Machine-learning estimates for materials that may not exist:

the CoAl(110)/SrO(001) (rock salt type) interface was studied in ML-r2SCAN+rVV10 (remark: this method failed a lab check), where its work of separation equals 0.88 J m-2. Within ML-r2SCAN+rVV10 with HSE06 band edges, half-Heusler YPtSb(110) covered by cubic ZnAl₂O₄(111) is found to have an Ev(ZnAl₂O₄) - Ev(YPtSb) of -4.18 eV. Within ML-r2SCAN, Be3Sr12SnS16 (I-43m) is found to have a r2SCAN high-frequency relative permittivity of 4.82. amorphous Si91Sr9 oxynitride with 26% N was studied in ML-r2SCAN+rVV10 (remark: a learned potential made the glass), where its tensile modulus equals 99 GPa. Within ML-r2SCAN and r2SCAN+rVV10, CrO₂Cl₂ (P2₁/c) is found to have an optical dielectric constant of 3.37. Within ML-r2SCAN, Ga₂AsP(001) covered by Ti₃SiC₂ is found to have an interfacial energy γ of -0.86 J m-2. Ti₃NiN (Cmcm) was studied in ML-r2SCAN, where its B0 equals 190 GPa. Within ML-r2SCAN with HSE06 band edges, TiCu2Al on CdTe(110) (remark: this method failed a lab check) is found to have an n-SBH of 0.00 eV.